Estimated by a model fitted to DFT

ML-predicted HSE06 hybrid DFT run on elemental silicon, N–Ag complex (N_i–Ag_Si) (remark: shallow levels aren't counted) finished: (1+/0) thermodynamic transition level above the valence band edge = 0.21 eV
estimated HSE06 hybrid DFT run on low quartz (silicon(IV) oxide), Sc–Li complex (Sc_Si–Li_Si) finished: E_bind (isolated defects minus complex) for neutral pair from neutral constituents = 2.86 eV
ML-predicted HSE06 hybrid DFT run on beta-trisilicon tetranitride (#176), Na–Sb complex (Na_i–Sb_Si) finished: E_bind (isolated defects minus complex) for Sb_Si′ + Na_i^• -> (Sb_Si-Na_i)^× = 1.18 eV
ML-estimated HSE06 hybrid DFT run on θ-aluminum(III) oxide (#12), Zr–N complex (Zr_Al–N_O) (remark: shallow levels aren't counted) finished: (1−/2−) thermodynamic transition level above the valence band edge = 6.46 eV
ML-predicted HSE06 hybrid DFT run on α-beryllium monoxide, Ge–C complex (Ge_Be–C_Be) finished: E_bind (isolated defects minus complex) for neutral pair from neutral constituents = 1.42 eV
ML-HSE06 hybrid DFT run on magnesium monoxide, Cu–Be complex (Cu_Mg–Be_Mg) finished: E_bind (isolated defects minus complex) for Fermi level in the middle of the gap = 0.35 eV
ML-predicted HSE06 hybrid DFT run on alpha-quartz germanium(IV) oxide (#152), vacancy–Sn complex (V_Ge–Sn_Ge) finished: E_bind (isolated defects minus complex) for neutral pair from neutral constituents = 0.93 eV
estimated HSE06 hybrid DFT run on monoclinic ZrO2 (P21/c), Mo on Zr's site next to Ta on Zr's site finished: E_bind (isolated defects minus complex) for Mo_Zr^• + Ta_Zr^• -> (Mo_Zr-Ta_Zr)^•• = -0.11 eV
surrogate HSE06 hybrid DFT run on rutile SnO2 (P42/mnm), vacancy of Sn next to interstitial Cl (remark: shallow levels aren't counted) finished: (1−/2−) thermodynamic transition level above the valence band edge = 2.04 eV
estimated r2SCAN meta-GGA run on AlAs (F-43m), Cl migration by the vacancy mechanism, zinc-blende, on As's site, paired with a vacancy of As, charge +3 finished: migration barrier = 2.36 eV
ML-predicted HSE06 hybrid DFT run on 4H-SiC (P63mc), C on Si's site next to Te on C's site (remark: shallow levels aren't counted) finished: (1+/0) thermodynamic transition level above the valence band edge = 2.16 eV
ML-estimated HSE06 hybrid DFT run on gallium mononitride, Mn–Cd complex (Mn_i–Cd_Ga) (remark: shallow levels aren't counted) finished: (2+/1+) thermodynamic transition level above the valence band edge = 1.2 eV
ML-HSE06 hybrid DFT run on zinc monoxide, Cu–I complex (Cu_i–I_O) finished: E_bind (isolated defects minus complex) for I_O^• + Cu_i^•• -> (I_O-Cu_i)^••• = -0.84 eV
ML-HSE06 hybrid DFT run on anatase titanium(IV) oxide (#141), Co–S complex (Co_i–S_O) finished: E_bind (isolated defects minus complex) for S_O^× + Co_i^•• -> (S_O-Co_i)^•• = 0 eV
estimated HSE06 hybrid DFT run on zinc telluride, Ti–Nb complex (Ti_Zn–Nb_Zn) finished: E_bind (isolated defects minus complex) for Nb_Zn′ + Ti_Zn^× -> (Nb_Zn-Ti_Zn)′ = 0.16 eV
ML-HSE06 hybrid DFT run on calcium difluoride (#225), F–C complex (F_i–C_F) finished: E_bind (isolated defects minus complex) for C_F^•• + F_i′ -> (C_F-F_i)^• = 3.16 eV
ML-HSE06 hybrid DFT run on ordered Hf0.5Zr0.5O2 (#7), Mg–B complex (Mg_Hf–B_Hf), ordered mixed crystal (remark: shallow levels aren't counted) finished: (0/1−) thermodynamic transition level below the conduction band edge = 4.31 eV
estimated HSE06 hybrid DFT run on indium monophosphide, Cr–Ga complex (Cr_i–Ga_P) (remark: shallow levels aren't counted) finished: (0/1−) thermodynamic transition level above the valence band edge = 1.29 eV
surrogate HSE06 hybrid DFT run on h-boron nitride, N–In complex (N_B–In_B) finished: E_bind (isolated defects minus complex) for neutral pair from neutral constituents = 0.92 eV
estimated r2SCAN meta-GGA run on AlN (P63mc), P migration by the interstitial mechanism, wurtzite, charge +3 finished: migration barrier = 1.79 eV
ML-estimated HSE06 hybrid DFT run on HfO2 (Pca21), N on O's site next to interstitial Li finished: E_bind (isolated defects minus complex) for N_O′ + Li_i′ -> (N_O-Li_i)′′ = 0.05 eV
ML-predicted r2SCAN meta-GGA run on lanthanum sesquioxide (#164), interstitial Ba (Ba_i) diffusion, hexagonal, q = +2 finished: migration barrier = 1.31 eV
ML-predicted HSE06 hybrid DFT run on diamond (carbon), Te–O complex (Te_C–O_C) (remark: shallow levels aren't counted) finished: (2+/1+) thermodynamic transition level above the valence band edge = 1.43 eV
surrogate HSE06 hybrid DFT run on beta-gallium sesquioxide (#12), F–Mo complex (F_i–Mo_Ga) (remark: shallow levels aren't counted) finished: (0/1−) thermodynamic transition level above the valence band edge = 3.62 eV